Please note that all values here are machine-learned estimates of the indicated method's results, not actual calculations or measurements. Some random noise has been added.

Question: For MoB(110) covered first with Cl at 0.20 monolayer coverage and then with Ag(111) (remark: this method has passed no lab check, and failed one on pairs that react), what is the relaxed separation work (lower of the values for leaving the impurity on the film or on the substrate) in surrogate r²SCAN+rVV10? Answer: 1.4 J/m2.
This section concerns the CuPd(110)/RuO2(100) stack with N at 0.38 monolayer coverage between the layers (remark: not checked against measurements), whose relaxed interfacial work of separation in surrogate r2SCAN meta-GGA is 1.17 J/m2.
The table lists the surrogate r²SCAN+rVV10 work of separation after relaxation for the Os(0001)/ZnO(10-10) interface with S at a dose of 7.0e14 cm^-2 (remark: this method failed a lab check: a work of adhesion's change between two substrates) as 0.6 J/m2.
The relaxed separation work (lower of the values for leaving the impurity on the film or on the substrate) for a film of Ir(111) on ZnAl2O4(001) with N at 0.57 monolayer coverage at the interface (remark: not checked against measurements), according to surrogate r2SCAN meta-GGA, is 0.3 J/m2.
The surrogate r²SCAN+rVV10 data give the work of separation (relaxed, with the impurity staying on whichever surface gives the lower energy) for Au(001) on WO3(001) with 3.7 C atoms per square nanometre where the two meet (remark: this method failed a lab check: a work of adhesion's change between two substrates) as about 0.7 J/m2.
Going by surrogate r²SCAN+rVV10, the separation energy per unit area (after relaxation, impurity kept on the side that minimizes the energy) for V(110) on polar orthorhombic hafnia-structured ZrO2(110) with an amount of Mg equivalent to 1/2 ML where the two meet (remark: this method failed a lab check: a work of adhesion's change between two substrates) should be 1.5 J/m2.
In the case of the TiN(001)/Ru-ended RuSi(111) boundary decorated with F at 5.5 atoms per nm² (remark: this method has passed no lab check, and failed one on pairs that react), the relaxed interfacial work of separation from surrogate r²SCAN+rVV10 is 1.03 J/m2.
